Surrogate-model predictions

Compound	Symmetry	System	Theory	Binding energy (positive if they attract) (I_O(+1) + O_i(0) → I_O–O_i(+1)) [eV]
monoclinic HfO2	P21/c	I substituting for O immediately neighbouring an interstitial O atom	ML-estimated HSE06	1.28